Machine-learning estimates, not calculations

Calculations on cubic HgPo(100)/hexagonal BeO(10-10) with estimated r²SCAN+rVV10 (remark: this method failed a lab check: work of separation) yield a work of separation W_sep of 0.37 J/m2.

Calculations on hexagonal AuSn(0001)/trigonal Sc2C(01-11) with estimated r²SCAN+rVV10 yield a work of separation W_sep of 2.39 J/m2.

With estimated r²SCAN+rVV10, we obtain for cubic ThSe(100)/orthorhombic VB(010) a work of separation W_sep of 2.58 J/m2.

Calculations on Fm-3m Al(100) on P42/nmc Nb4O5(100) with estimated r²SCAN+rVV10 yield a work of separation W_sep of 2.77 J/m2.

Calculations on Fd-3m Si(100) on Fd-3m Ge(110) with estimated r²SCAN+rVV10 yield a work of separation W_sep of 2.28 J/m2.

Calculations on hexagonal ZrTe(11-20)/orthorhombic ScGe(001) with estimated r²SCAN+rVV10 yield a work of separation W_sep of 1.45 J/m2.

With estimated r²SCAN+rVV10, we obtain for P4/mbm Nb3Si2(100) on P63/mmc BN(0001) (remark: this method failed a lab check: work of separation) a work of separation W_sep of 0.78 J/m2.

Calculations on orthorhombic V2B3(010)/cubic K(110) with estimated r²SCAN+rVV10 yield a work of separation W_sep of 0.71 J/m2.

With estimated r²SCAN+rVV10, we obtain for tetragonal ZrO2(001)/triclinic Mg2V2O7(010) a work of separation W_sep of 1.59 J/m2.

With estimated r²SCAN+rVV10, we obtain for trigonal Hf2N2S(01-11)/orthorhombic Sr3SiO(010) a work of separation W_sep of 1.11 J/m2.

Calculations on cubic BaZrO3(110)/cubic Gd2Sn2O7(110) with estimated r²SCAN+rVV10 yield a work of separation W_sep of 1.44 J/m2.

Calculations on tetragonal Mo2N(001)/tetragonal Ga2AsP(100) [zincblende (110)] with estimated r²SCAN+rVV10 (remark: this method failed a lab check: work of separation) yield a work of separation W_sep of 1.85 J/m2.